Estimates, from a fitted model

For each compound: ML-estimated elastic modulus [GPa]; ML-estimated shear modulus [gigapascals]; ML-estimated volume per atom [Å^3]; ML-estimated enthalpy of formation [eV/atom]; ML-estimated highest zone-centre phonon frequency [cm⁻¹]
ZnNbPTiZrN5 is 265 105 11.47 -1.15 810
Ba2B8H2O15 is 65 26.5 10.75 -2.65 2300
Lu2Zr2O7 is 238 94 12.80 -3.80 800
HfSb2O7 is 250 101 11.98 -2.23 880
Y2Zr2S7 is 99 39.6 21.6 -2.07 390
Zn8Te5 is 56 21.3 25.5 -0.36 220
V7Nb3C7N3 is 444 186 9.75 -0.76 730